{"formula": "Hg1 Sb2", "sg": "P-3m1, no. 164", "case": "(10-12)-oriented surface", "xc": "ML-r2SCAN meta-GGA", "specific surface energy [J m⁻²]": 0.25}
{"formula": "Mo-ended MoC(0001) (tungsten carbide type) covered by Cu(001)", "xc": "ML-r²SCAN+rVV10", "remark": "this method failed a lab check", "reversible work per unit area to separate the interface into two free surfaces [J m⁻²]": 4.02}